ML estimates (not calculations)

ML-r²SCAN+rVV10 gives amorphous Al79Fe14Ca7 oxide (remark: a learned potential made the glass) a formation energy per atom (E_form) of -3.10 eV/atom. ML-r²SCAN predicts that the (0001) facet of Ge₃Se₄Sr (space group R3̄m) has an E_surf of 0.15 J m⁻². ML-r²SCAN+rVV10 gives S and Mn on each other's sites in Mn3Se2S2 (space group C2/m) (charge: 0) a total energy change on exchanging the positions of two nearby atoms of 3.86 eV. ML-r²SCAN+rVV10 with HSE06 band edges gives InGa₃N₄(010) [Cm] [wurtzite (11-20)]/TlBr(110) [Pm3̄m], fit 2 a valence band offset (InGa₃N₄ relative to TlBr) of 0.18 eV. ML-r²SCAN+U gives CrCu₂O₁₂PoTa₂ (space group P1̄) (remark: without LO-TO splitting) a highest phonon wavenumber at q = 0 (without LO–TO splitting) of 878 cm⁻¹. an ML model of the study of adsorption in HSE06 (starting from r²SCAN+rVV10's structures) predicts that the (0 1 1) facet of AlCdPS (space group P1̄) has an adsorption energy E_ads of CO calculated with the HSE06 hybrid functional of -0.35 eV. ML-r²SCAN predicts that the a-HfO₂/crystalline Ru₃Pd interface, with 4.5 O/nm² at the interface (remark: a learned potential made the glass) has an unrelaxed W_sep of 1.81 J m⁻². ML-r²SCAN predicts that H₄La₈MgO₁₅ (space group P2₁) has an electron band mass of 1.71 m_0. ML-HSE06 predicts that KGe3TaO9 (space group P-6c2) has an electronic part of the relative permittivity (ε_el) of 2.85. ML-r²SCAN+rVV10 gives amorphous Zr53Si30Al17 at 2.464 g/cm³ (remark: a learned potential made the glass) a formation energy per atom (E_form) of -0.43 eV/atom. ML-r²SCAN predicts that amorphous Cu₁₉W₈₁ (remark: a learned potential made the glass) has a formation energy per atom (E_form) of 0.44 eV/atom. ML-r²SCAN+rVV10 with HSE06 band edges predicts that N incorporated on the Se sublattice in Mg₂OSe (space group P3m1) (Δμ at the growth limit of lowest defect ΔH_f) (remark: further charges may be stable) has a formation energy ΔE_f with the Fermi level at the center of the bandgap of 1.76 eV.